# A fitted model's guesses for possibly hypothetical materials (not simulated directly)

| Compound | Space group | Method | Modulus of elasticity [GPa] |
|---|---|---|---|
| Li8Mn4MoW7O32 | P3_221, no. 154 | ML-r²SCAN+U | 116 |
| LiVAlC | P6_3mc, no. 186 | ML-DFT-PBEsol | 175 |
| CaSb2O6 (calcium metaantimonate) | P-31m, no. 162 | ML-r²SCAN+rVV10 | 151 |
| Pd4Ce2O | Fd-3m, no. 227 | ML-DFT-r2SCAN | 98 |